Estimates, from a fitted model

Table. ML-estimated C_11 [GPa].
Ti0.85In0.15: 166
Nb1.7Pt2.3: 359
B2Fe2HoN: 351
AlInO$_{3}$: 349
Zr2Mn5Si4Ge3: 274
LuCo2B2C: 319
V$_{0.91}$Cr$_{0.09}$: 257
HfB$_{5.66}$Zr$_{0.2}$: 517
Ba$_{2}$AlF$_{7}$: 89
NiAu$_{3}$: 196
MoNbCo: 347
Pt$_{0.8}$Ag$_{0.2}$: 314
LaAs$_{12}$Ir$_{4}$: 247
Mn$_{3}$Ga$_{2}$(GeO$_{4}$)$_{3}$: 266
Sc$_{3}$Mn$_{3}$Ga$_{7}$Ge$_{5}$: 177
Mo$_{3}$P$_{4.8}$Te$_{2.2}$: 229